# Values estimated by a neural network for real and hypothetical materials

We ran ML-r²SCAN+rVV10 on zirconium niobium telluride (ZrNbTe4) (P-3m1, trigonal) and found that its small-sphere absorption in water over the 400–700 nm range is 15.2 μm²/μm³. When the Y-Pt-Co compound YPt3Co2 (P6/mmm, hexagonal) is calculated with ML-r2SCAN, the small-sphere absorption in water over the 400–700 nm range is 14.2 μm²/μm³. When copper rhodium boride (CuRh4B4) (P4_2/nmc, tetragonal) is calculated with ML-r2SCAN, the small-sphere absorption in water over the 400–700 nm range is 13.8 μm²/μm³. When lanthanum holmium telluride (La5Ho6Te7) (I4/m, tetragonal) is calculated with ML-r²SCAN+rVV10, the small-sphere absorption in water over the 400–700 nm range is 27.0 μm²/μm³. When Hf6NiRh5 (P-3m1) is calculated with ML-r2SCAN, the small-sphere absorption in water over the 400–700 nm range is 20.8 μm²/μm³. When the Y-Au-Fe compound Y3Au7Fe4 (C2/m, monoclinic) is calculated with ML-r2SCAN, the small-sphere absorption in water over the 400–700 nm range is 18.7 μm²/μm³. When ZrAlGe (Cmcm) is calculated with ML-r2SCAN, the small-sphere absorption in water over the 400–700 nm range is 10.2 μm²/μm³. We ran ML-r2SCAN on the Ba-Cd-Sn compound Ba2Cd3Sn (Fmmm, orthorhombic) and found that its small-sphere absorption in water over the 400–700 nm range is 23.3 μm²/μm³. We ran ML-r2SCAN on scandium cobalt silicide (ScCoSi5) (P4/mmm, tetragonal) and found that its small-sphere absorption in water over the 400–700 nm range is 9.9 μm²/μm³. We ran ML-r2SCAN on Ba8PdAu4 (R-3m) and found that its small-sphere absorption in water over the 400–700 nm range is 55.6 μm²/μm³. When the Ta-Ca-Rh compound Ta14CaRh (Cmmm, orthorhombic) is calculated with ML-r2SCAN, the small-sphere absorption in water over the 400–700 nm range is 15.6 μm²/μm³. When iron iridium germanide (FeIr3Ge4) (I4/mmm, tetragonal) is calculated with ML-r2SCAN, the small-sphere absorption in water over the 400–700 nm range is 12.6 μm²/μm³. When ordered SrCuSi0.375Sn2.625 (P-4m2, tetragonal) is calculated with ML-r2SCAN, the small-sphere absorption in water over the 400–700 nm range is 14.7 μm²/μm³. We ran ML-r2SCAN on the Sc-Sn-Ag compound ScSn6Ag (P4/mmm, tetragonal) and found that its small-sphere absorption in water over the 400–700 nm range is 8.42 μm²/μm³. We ran ML-r2SCAN on the Co-Au compound Co5Au3 (Cmmm, orthorhombic) and found that its small-sphere absorption in water over the 400–700 nm range is 16.7 μm²/μm³. When the Ba-Ag-Ga-Al compound Ba2AgGa4Al3 (P-4m2, tetragonal) is calculated with ML-r2SCAN, the small-sphere absorption in water over the 400–700 nm range is 13.2 μm²/μm³.